ML estimates

We ran ML-DFT (r2SCAN) on Y<sub>2</sub>NiAuGa<sub>4</sub> (Amm2, #38) and found that its longitudinal sound velocity is 4.78 km/s.

We ran ML-DFT (r2SCAN) on Sr<sub>3</sub>Y<sub>2</sub>NpCu<sub>3</sub>S<sub>9</sub> (P6<sub>3</sub>/mmc, #194) and found that its longitudinal sound velocity is 4.91 km/s.

We ran ML-r²SCAN+rVV10 on Li<sub>9</sub>CePbS<sub>9</sub> (P-31m, #162) and found that its longitudinal sound velocity is 4.91 km/s.

We ran ML-DFT (r2SCAN) on Pd₂Sr₂SeSO₁₂ (P312, trigonal) and found that its longitudinal sound velocity is 5.98 km/s.

We ran ML-DFT (r2SCAN) on Ba<sub>3</sub>(BiO<sub>3</sub>)P (P6<sub>3</sub>/mmc, #194) and found that its longitudinal sound velocity is 3.74 km/s.

We ran ML-r²SCAN+U on FeMnSn<sub>2</sub>O<sub>6</sub> (C2/c, #15) and found that its longitudinal sound velocity is 5.67 km/s.

We ran ML-DFT (r2SCAN) on HfNbRu<sub>2</sub> (P4/mmm, #123) and found that its longitudinal sound velocity is 5.22 km/s.

We ran ML-DFT (r2SCAN) on LaPdGa4 (Pmma) and found that its longitudinal sound velocity is 4.12 km/s.